Machine-learning estimates, not calculations

zinc-blende CdTe, beryllium interstitial migration, doubly positive by ML-r²SCAN -> migration barrier 0.66 eV
zinc-blende InP in F-43m, interstitial F next to interstitial Li by ML-estimated HSE06 -> pairing energy (Fᵢ⁻¹ + Liᵢ⁺¹ ⇌ (Fᵢ-Liᵢ)⁰, energy cost of separating the pair) 0.57 eV
rock-salt MgO, vacancy-mediated chlorine diffusion on the oxygen sublattice, singly positive by ML-HSE06 -> migration barrier 4.66 eV
polar orthorhombic HfO₂ in Pca2₁, orthorhombic, complex of hafnium-site titanium and hafnium-site lutetium by ML-predicted HSE06 -> pairing energy (E_F at the CBM, energy cost of separating the pair) -0.26 eV
rock-salt TaC, vacancy-mediated manganese diffusion on the carbon sublattice by surrogate r²SCAN -> migration barrier 4.24 eV
4H-SiC in P63mc, vanadium (V, which isn't a vacancy) on Si's site next to interstitial Be by ML-HSE06 (remark: shallow levels aren't counted) -> (+1/-1) transition level above the valence band 2.55 eV
corundum Al₂O₃, gallium interstitial migration, singly negative by ML-HSE06 -> migration barrier 1.63 eV
Si-I, complex of the chlorine interstitial and a silver substitutional by ML-predicted HSE06 (remark: shallow levels aren't counted) -> (+1/0) donor level above the valence band 0.38 eV
β-Ga2O3 in C2/m, Cl on O's site next to interstitial Mn by surrogate HSE06 -> pairing energy (Fermi level at the host's own trapped hole's level, energy cost of separating the pair) -1.28 eV
wurtzite GaN in P6₃mc, hexagonal, complex of gallium-site potassium and nitrogen-site carbon by ML-HSE06 -> pairing energy (E_F at the VBM, energy cost of separating the pair) 4.15 eV
beta-Si3N4 in P63/m, Sn on Si's site next to a vacancy of Si by surrogate HSE06 -> pairing energy (Sn_Si⁰ + Va_Si⁻³ ⇌ (Sn_Si-Va_Si)⁻³, energy cost of separating the pair) 0.56 eV
zinc-blende GaAs, aluminum interstitial migration, net charge 0 by surrogate r²SCAN -> migration barrier 1.31 eV
rhombohedral YOF, sodium interstitial migration, singly positive by surrogate r²SCAN -> migration barrier 1.89 eV
zircon-type ZrSiO₄, complex of a vacant zirconium site and zirconium-site calcium by ML-HSE06 -> pairing energy (Ca_Zr⁻² + Va_Zr⁺¹ ⇌ (Ca_Zr-Va_Zr)⁻¹, energy cost of separating the pair) 1.15 eV
CaF2 in Fm-3m, Cl on F's site next to N on F's site by surrogate HSE06 (remark: shallow levels aren't counted) -> (+2/+1) double donor level below the conduction band 6.79 eV
α-quartz SiO₂, iron interstitial migration, triply positive by estimated HSE06 -> migration barrier 0.3 eV
baddeleyite (ZrO₂), complex of oxygen-site tellurium and zirconium-site niobium by ML-estimated HSE06 -> pairing energy (neutral pair from neutral constituents, energy cost of separating the pair) 0.53 eV
alpha-quartz GeO₂, complex of the hydrogen interstitial and germanium-site silver by ML-estimated HSE06 -> pairing energy (Ag_Ge⁰ + Hᵢ⁺¹ ⇌ (Ag_Ge-Hᵢ)⁺¹, energy cost of separating the pair) 1.16 eV
Si2N2O in Cmc21, Se on N's site next to a vacancy of N by surrogate HSE06 (remark: shallow levels aren't counted) -> (0/-1) acceptor level above the valence band 5.25 eV
diamond-cubic C, iron interstitial migration, singly positive by estimated r²SCAN -> migration barrier 1.34 eV
cubic BAs, complex of boron-site titanium and arsenic-site carbon by ML-predicted HSE06 -> pairing energy (neutral pair from neutral constituents, energy cost of separating the pair) 2.23 eV
C-type Sc₂O₃, complex of scandium-site yttrium and scandium on the oxygen site by ML-estimated HSE06 -> pairing energy (Sc_O⁺³ + Y_Sc⁰ ⇌ (Sc_O-Y_Sc)⁺³, energy cost of separating the pair) 0.46 eV
ordered Hf₀.₅Zr₀.₅O₂ in Pc, monoclinic, complex of zirconium-site gallium and oxygen-site fluorine, chemically ordered alloy by estimated HSE06 -> pairing energy (F_O⁺¹ + Ga_Zr⁻¹ ⇌ (F_O-Ga_Zr)⁰, energy cost of separating the pair) 0.51 eV
2H-MoS2 in P63/mmc, W on Mo's site next to W on Mo's site by ML-HSE06 -> pairing energy (W_Mo⁰ + W_Mo⁰ ⇌ (W_Mo-W_Mo)⁰, energy cost of separating the pair) -0.17 eV